Surrogate-model predictions for real and hypothetical materials (not calculations).

formula	method	remark	result
junction between InxGa1−xAs (x = 0.875) and AlAs1−xSbx (x = 0.625), pseudomorphic on InP(001)	ML-HSE06 + spin-orbit coupling	this method failed a lab check	valence band discontinuity ΔEv (positive if higher in In0.875Ga0.125As) -0.03 eV
In0.375Al0.625As0.4375Sb0.5625/In0.25Al0.75As0.375Sb0.625 on In0.5Al0.5As(001)	ML-HSE06 + spin-orbit coupling	this method failed a lab check	valence band discontinuity ΔEv (positive if higher in In0.375Al0.625As0.4375Sb0.5625) 0.02 eV